* YAuPb (space group P-31m): ML-r2SCAN plasma frequency ωp 1.8 eV
* In10SnP6S7 (space group P-1): ML-r2SCAN+rVV10 hole effective mass mh* 1.4 m_0
* BaCaSi (space group P4/nmm), Ca_Si + Si_Ca antisite pair, charge: 0: ML-r2SCAN site-exchange energy for two neighboring atoms 3.8 eV
* CaBeBCN (space group P4/mbm), (301) surface plane: ML-r2SCAN surface energy σ 1.3 J/m^2